These calculated values have been blurred a little, so none is exact

Within approximate HSE06, C at a site normally held by Al immediately neighbouring a single C atom replacing O in α-Al2O3 [R-3c] (remark: a level of C_Al–C_O may be missing) is found to have a binding energy (positive if they attract) (C_Al(-1) + C_O(-2) → C_Al–C_O(-3)) of 3.89 eV.

Within approximate HSE06, substitutional Al on the Hf sublattice paired with S in place of one O atom in monoclinic HfO2 (remark: a level of Al_Hf–S_O may be missing) is found to have a E_B (neutral) of 2.6 eV.

A missing zinc atom beside a magnesium atom occupying a zinc site in wurtzite ZnO was studied in approximate HSE06, where its binding energy in the neutral charge state equals 0.21 eV.

Niobium in place of one zirconium atom next to silicon replacing a zirconium atom in monoclinic ZrO2 was studied in approximate HSE06 (remark: some electrons of Si_Zr(-2) may be the host's own), where its complex binding energy, Nb_Zr(-1) + Si_Zr(-2) → Nb_Zr–Si_Zr(-3) equals -0.66 eV.

The N_Si-Se_Si pair in diamond cubic Si [Fd-3m] was studied in approximate HSE06, where its binding energy (positive if they attract) (N_Si(0) + Se_Si(0) → N_Si–Se_Si(0)) equals 2.29 eV.

Within approximate HSE06, Be on Si's site next to Mg on Si's site in 4H-SiC is found to have a binding energy of the complex formed via Be_Si(0) + Mg_Si(0) → Be_Si–Mg_Si(0) of 0.61 eV.

Within approximate HSE06, the Al_Ga-Ca_Ga complex in β-Ga2O3 is found to have a complex binding energy for total charge -1 of 0.07 eV.

Within approximate HSE06, a vacancy left by a missing O atom as a nearest neighbour of the O monovacancy in α-quartz GeO2 [P3121] is found to have an energy released by the reaction v_O(0) + v_O(0) + e⁻ → v_O–v_O(-1) of 0.24 eV.

Within approximate HSE06, a complex of the Li_Ga substitutional defect and substitutional Al on the Ga site at nearest-neighbour separation in wurtzite GaN is found to have a binding energy associated with Al_Ga(0) + Li_Ga(0) → Al_Ga–Li_Ga(0) of -0.36 eV.

Al substituting for Hf next to a Ti atom occupying a Hf site in Hf0.5Zr0.5O2 in hafnia's polar orthorhombic form, with Hf and Zr in alternate (001) planes was studied in approximate HSE06 (remark: Al_Hf–Ti_Hf can rearrange into a lower defect), where its binding energy, neutral complex from neutral partners equals -0.39 eV.

Within approximate HSE06, the nearest-neighbour configuration of Be substituting for Al and a vacant As site in zinc-blende AlAs is found to have a binding energy (attraction positive) for Be_Al(-1) + v_As(+3) → Be_Al–v_As(+2) of 1.57 eV.

Within approximate HSE06, a nearest-neighbor pair of a magnesium atom occupying a titanium site and a Mg_Ti substitution in tetragonal SrTiO3 [I4/mcm] (remark: sensitive to the host's soft mode; the perfect host can distort, which the reference lacks; the host may rearrange around Mg_Ti–Mg_Ti(0); the host may rearrange around Mg_Ti(0)) is found to have a binding energy associated with Mg_Ti(0) + Mg_Ti(0) → Mg_Ti–Mg_Ti(0) of 0.06 eV.

A complex of Cl at a Te site and a Zn vacancy in zinc-blende ZnTe was studied in approximate HSE06 (remark: the host may rearrange around Cl_Te(-1)), where its binding energy at E_F = the conduction band's bottom equals 0.28 eV.

Within approximate HSE06, the Al_Zn-V_Ga pair in crystalline InGaZnO4, with Ga and Zn ordered in rows (remark: Al_Zn–v_Ga can rearrange into a lower defect; the host may rearrange around v_Ga(0); v_Ga can rearrange into a lower defect) is found to have a binding energy, neutral complex from neutral partners of 2.81 eV.

Within approximate HSE06, a complex of one Ga atom in place of a host As atom and a single O atom replacing As at nearest-neighbour separation in zinc-blende GaAs is found to have a binding energy at E_F = the valence band's top of 0.26 eV.

One La atom in place of a host Ca atom immediately neighbouring the Ca vacancy in CaF2 [Fm-3m] was studied in approximate HSE06, where its binding energy (attraction positive) for La_Ca(+1) + v_Ca(-2) → La_Ca–v_Ca(-1) equals 0.95 eV.

Within approximate HSE06, Al replacing a Ge atom paired with an O atom at an interstitial site in germanium is found to have a binding energy of the neutral pair of 0.74 eV.

Within approximate HSE06, the Mg_In-Zn_In complex in zinc-blende InP [F-43m] is found to have a binding energy (Fermi level at mid-gap) of -0.47 eV.

Within approximate HSE06, the nearest-neighbour pair of the C-on-O substitution and the Ge_In substitutional defect in bixbyite In2O3 (remark: the host may rearrange around C_O–Ge_In(+5); C_O–Ge_In(+5) may not be converged; the host may rearrange around C_O(+4)) is found to have a stabilization energy of the pair in C_O(+4) + Ge_In(+1) → C_O–Ge_In(+5) of -0.43 eV.

Within approximate HSE06, Cd in place of one Ga atom paired with a vacancy on the Ga site in zinc-blende GaP (remark: Cd_Ga–v_Ga can rearrange into a lower defect; v_Ga can rearrange into a lower defect) is found to have a pair binding energy for a Fermi level at mid-gap of -0.31 eV.

N on O's site next to interstitial Cu in α-quartz SiO2 [P3221] was studied in approximate HSE06, where its fixed-charge binding energy for N_O(0) + Cu_i(+2) → N_O–Cu_i(+2) equals 0.49 eV.

Within approximate HSE06, substitutional Mg on the C sublattice next to N on the C site in C [Fd-3m] is found to have a binding energy evaluated at the valence band's top of 1.69 eV.

Zirconium substituting for lanthanum beside substitutional strontium on the lanthanum sublattice in hexagonal La2O3 [P-3m1] was studied in approximate HSE06 (remark: the host may rearrange around Sr_La–Zr_La(-1); a level of Zr_La(0) may be missing), where its energy lowering upon pairing, Sr_La(-1) + Zr_La(0) → Sr_La–Zr_La(-1) equals -0.26 eV.